At the ML-r²SCAN level, orthorhombic NiLaC2 [Cmcm] shows a ρ·λ of 18.1 ×10⁻¹⁶ Ω m².

According to ML-r²SCAN, hexagonal La10Ge3Bi3 [P-62m] has a ρ·λ of 38.9 ×10⁻¹⁶ Ω m².